Estimated by a model fitted to DFT

When Ca on Ga's site next to Y on Ga's site in wurtzite GaN (P63mc) is calculated with ML-HSE06, the complex binding energy for (Ca_Ga-Y_Ga)[0] formed from Ca_Ga[0] + Y_Ga[0] (isolated defects minus complex) is -0.01 eV.
When a complex of an Al vacancy defect and the N self-interstitial in wurtzite aluminum nitride (#186) is calculated with ML-estimated HSE06 (remark: shallow levels aren't counted), the transition level ε(0/1-) measured down from the CBM is 2.71 eV.
We ran estimated HSE06 on a complex of S on the O site and a H interstitial defect in monoclinic ordered Hf0.5Zr0.5O2 (#7) (chemically ordered alloy) and found that its complex binding energy for Fermi level at the host's own trapped hole's level (isolated defects minus complex) is -0.82 eV.
We ran ML-predicted HSE06 on a complex of N on the As site and a N interstitial defect in zinc blende boron arsenide (remark: shallow levels aren't counted) and found that its transition level ε(0/1-) measured from the VBM is 0.59 eV.
When interstitial N next to interstitial O in zinc-blende SiGe (F-43m) (an ordered alloy) is calculated with ML-estimated HSE06, the complex binding energy for (N_i-O_i)[0] formed from N_i[0] + O_i[0] (isolated defects minus complex) is 0.83 eV.
When a complex of Ag on the Si site and In on the Zr site in zircon (ZrSiO4) is calculated with surrogate HSE06, the complex binding energy for neutral defects (isolated defects minus complex) is 0.84 eV.
When a complex of B on the Al site and a Fe interstitial defect in alpha-aluminium oxide is calculated with estimated HSE06, the complex binding energy for (B_Al-Fe_i)[1+] formed from B_Al[0] + Fe_i[1+] (isolated defects minus complex) is 0.94 eV.
We ran ML-HSE06 on a complex of Cl on the N site and a N antisite on the B site in hexagonal boron nitride and found that its complex binding energy for neutral defects (isolated defects minus complex) is 4.12 eV.
When Li on Be's site next to interstitial Cu in wurtzite BeO (P63mc) is calculated with ML-HSE06 (remark: shallow levels aren't counted), the transition level ε(2+/1+) measured from the VBM is 0.71 eV.
We ran surrogate HSE06 on diffusion of the W_Cd-Vac_Cd complex in cubic CdTe (cadmium telluride) (#216) (zinc-blende, -2 charge state) and found that its migration barrier is 1.64 eV.
We ran estimated HSE06 on a complex of Y on the Zr site and the O self-interstitial in monoclinic zirconium oxide and found that its complex binding energy for (Y_Zr-O_i)[3-] formed from Y_Zr[1-] + O_i[2-] (isolated defects minus complex) is -0.06 eV.
When a complex of La on the Sr site and a Cu interstitial defect in antiferrodistortive strontium titanium oxide is calculated with ML-HSE06, the complex binding energy for Fermi energy at mid-gap (isolated defects minus complex) is -0.11 eV.
We ran estimated HSE06 on a complex of a substitutional Te dopant and an O interstitial defect in germanium-I and found that its complex binding energy for Fermi energy at the valence band edge (isolated defects minus complex) is 0.11 eV.
When C on O's site next to interstitial Cl in beta-Ga2O3 (C2/m) is calculated with surrogate HSE06 (remark: shallow levels aren't counted), the transition level ε(0/1-) measured from the VBM is 3.44 eV.
We ran ML-estimated HSE06 on As on Ti's site next to interstitial Cr in anatase TiO2 (I41/amd) and found that its complex binding energy for (As_Ti-Cr_i)[1-] formed from As_Ti[1-] + Cr_i[0] (isolated defects minus complex) is 0.7 eV.
When a complex of Sn on the Mg site and an O vacancy defect in cubic MgO (magnesia) (#225) is calculated with surrogate HSE06, the complex binding energy for Fermi energy at the valence band edge (isolated defects minus complex) is -1.95 eV.
We ran ML-predicted r2SCAN on diffusion of the Mo_Si-Vac_Si complex in orthorhombic TiSi2 (titanium disilicide) (#70) (C54) and found that its migration barrier is 1.6 eV.
When interstitial F next to interstitial Li in α-quartz SiO2 (P3221) is calculated with ML-predicted HSE06, the complex binding energy for (F_i-Li_i)[0] formed from F_i[1-] + Li_i[1+] (isolated defects minus complex) is 1.49 eV.
When a complex of B on the Ga site and P on the Ga site in zinc blende gallium(III) arsenide is calculated with ML-estimated HSE06, the complex binding energy for neutral defects (isolated defects minus complex) is 0.12 eV.
We ran ML-HSE06 on a complex of C on the O site and In on the Al site in rhombohedral perovskite lanthanum aluminum oxide and found that its complex binding energy for Fermi energy at mid-gap (isolated defects minus complex) is 0.31 eV.
When a complex of Al on the Ge site and Cl on the O site in tetragonal germanium oxide is calculated with estimated HSE06, the complex binding energy for (Al_Ge-Cl_O)[0] formed from Al_Ge[1-] + Cl_O[1+] (isolated defects minus complex) is 0.66 eV.
When a complex of Ti on the Mo site and a Na interstitial defect in molybdenite (molybdenum(IV) sulfide) (#194) is calculated with estimated HSE06 (remark: shallow levels aren't counted), the transition level ε(0/1-) measured from the VBM is 0.23 eV.
When a complex of As on the O site and Ti on the La site in A-lanthanum(III) oxide is calculated with ML-estimated HSE06, the complex binding energy for (As_O-Ti_La)[0] formed from As_O[1-] + Ti_La[1+] (isolated defects minus complex) is 1.29 eV.
We ran ML-predicted r2SCAN on interstitial Pd (Pd_i) diffusion in orthorhombic HfO2 (hafnium dioxide) (#29) (polar orthorhombic, +1 charge state) and found that its migration barrier is 1.7 eV.
We ran surrogate HSE06 on a complex of Ag on the Si site and N on the C site in 4H-silicon carbide (#186) and found that its complex binding energy for neutral defects (isolated defects minus complex) is 3.75 eV.
When a complex of Mg on the W site and Mo on the W site in 2H-tungsten diselenide is calculated with surrogate HSE06 (remark: shallow levels aren't counted), the transition level ε(2-/3-) measured from the VBM is 1.09 eV.
We ran estimated HSE06 on Te on Si's site next to interstitial Be in diamond cubic Si (Fd-3m) and found that its complex binding energy for (Te_Si-Be_i)[0] formed from Te_Si[0] + Be_i[0] (isolated defects minus complex) is 0.77 eV.
We ran estimated HSE06 on a complex of Ge on the Si site and Zr on the Si site in sinoite (disilicon dinitride oxide) (remark: shallow levels aren't counted) and found that its transition level ε(0/2-) measured down from the CBM is 1.64 eV.
We ran ML-HSE06 on a complex of Ti on the In site and a Ni interstitial defect in cubic indium(III) phosphide (#216) and found that its complex binding energy for (Ti_In-Ni_i)[2+] formed from Ti_In[1+] + Ni_i[1+] (isolated defects minus complex) is -0.23 eV.
When interstitial Pd (Pd_i) diffusion in cubic ZnS (zinc(II) sulfide) (#216) (zinc-blende, +1 charge state) is calculated with ML-predicted HSE06, the migration barrier is 0.32 eV.
We ran ML-estimated HSE06 on a complex of Be on the In site and an In vacancy defect in cubic indium sesquioxide (remark: shallow levels aren't counted) and found that its transition level ε(2+/1+) measured down from the CBM is 2.02 eV.
We ran ML-HSE06 on a complex of Hf on the Sc site and a Cr interstitial defect in cubic scandium(III) oxide (#206) (remark: shallow levels aren't counted) and found that its transition level ε(1-/2-) measured from the VBM is 5.64 eV.